Learned estimates of DFT results for real and hypothetical materials

* ZnCN2 in Pna21: ML-r²SCAN0 formation energy -0.13 eV/atom
* Ra9In4Hg2Se15 in Cmcm, #63: ML-r²SCAN+rVV10 estimated band gap 1.20 eV
* P-3m1 Ta2C(10-10) on I4/mmm Ca4Sb2O(001): ML-r²SCAN+rVV10 with HSE06 band edges (remark: this method failed a lab check) electron barrier 0.35 eV
* CaTiPt in P4/nmm, #129: ML-r2SCAN meta-GGA formation energy -0.80 eV/atom